{"compound": "PdPt2Al5", "space_group": "I4/mmm", "method": "ML-r2SCAN", "interband imaginary permittivity ε″ at 0.75 eV": 28.7}
{"compound": "MnCuSb4", "space_group": "P21/c", "method": "ML-r2SCAN+rVV10", "interband imaginary permittivity ε″ at 0.75 eV": 55}
{"compound": "NiAuSn", "space_group": "F-43m", "method": "ML-r2SCAN", "interband imaginary permittivity ε″ at 0.75 eV": 16.3}
{"compound": "NbAu4Zn", "space_group": "P4/mmm", "method": "ML-r2SCAN", "interband imaginary permittivity ε″ at 0.75 eV": 54}
{"compound": "SnTe2Se", "space_group": "Cmcm", "method": "ML-r2SCAN+rVV10", "interband imaginary permittivity ε″ at 0.75 eV": 27.3}
{"compound": "YNi2Al", "space_group": "Pmmn", "method": "ML-r2SCAN", "interband imaginary permittivity ε″ at 0.75 eV": 42.9}
{"compound": "Ra2Ag3Cu4Al", "space_group": "P-4m2", "method": "ML-r2SCAN", "interband imaginary permittivity ε″ at 0.75 eV": 51.1}
{"compound": "AuCuAl2", "space_group": "Cmme", "method": "ML-r2SCAN", "interband imaginary permittivity ε″ at 0.75 eV": 43.3}
{"compound": "CaNi4Si", "space_group": "Cmmm", "method": "ML-r2SCAN", "interband imaginary permittivity ε″ at 0.75 eV": 57}
{"compound": "BiPd2Al3", "space_group": "P4/mmm", "method": "ML-r2SCAN", "interband imaginary permittivity ε″ at 0.75 eV": 47.1}
{"compound": "CoU2S4", "space_group": "Cm", "method": "ML-r2SCAN", "interband imaginary permittivity ε″ at 0.75 eV": 11.1}
{"compound": "CaIr2In", "space_group": "Fm-3m", "method": "ML-r2SCAN", "interband imaginary permittivity ε″ at 0.75 eV": 21.6}